A fitted model's guesses for real and hypothetical materials

Calculations on Mg in Ti at 500 K with ML-r2SCAN meta-GGA yield a free energy of segregation to grain boundaries of -0.2 eV.
With ML-r2SCAN meta-GGA, we obtain for Zr solute in Al at 500 K a free energy of segregation to grain boundaries of -0.5 eV.
Calculations on Sn in W at 900 K with ML-r2SCAN meta-GGA yield a free energy of segregation to grain boundaries of -1.5 eV.
Calculations on F in Cu at 400 K with ML-r2SCAN meta-GGA yield a free energy of segregation to grain boundaries of -1.0 eV.